Machine-learning estimates, not calculations

crystal  space group  system  theory  remark  result
AlN  -  Ti substituting for Al next to Re substituting for Al  ML-estimated HSE06  shallow levels aren't counted  transition level above valence band (+1/0) 3.34 eV
alpha-Al2O3  R-3c, no. 167  C substituting for Al next to As substituting for Al  ML-estimated HSE06  shallow levels aren't counted  transition level above valence band (+1/0) 4.56 eV
BN  F-43m  Au migration by the interstitial mechanism, zinc-blende, charge +1  estimated r2SCAN  -  migration barrier 1.7 eV
low quartz (SiO2)  -  interstitial N next to Ga substituting for Si  surrogate HSE06  shallow levels aren't counted  transition level above valence band (+2/+1) 0.28 eV
WS2  P6_3/mmc, no. 194  Li_i migration, bulk 2H, 1+ charge state  estimated r2SCAN  -  migration barrier 0.6 eV
GaN  -  interstitial C next to Lu substituting for Ga  ML-HSE06  shallow levels aren't counted  transition level above valence band (+1/0) 1.84 eV
InP  -  Mg substituting for In next to Hf substituting for In  surrogate HSE06  -  binding energy (positive if they attract) (between neutral defects) 1.64 eV
4H-SiC  -  interstitial H next to Au substituting for C  ML-predicted HSE06  -  binding energy (positive if they attract) (Au_C(-1) + H_i(-1) → Au_C–H_i(-2)) 1.24 eV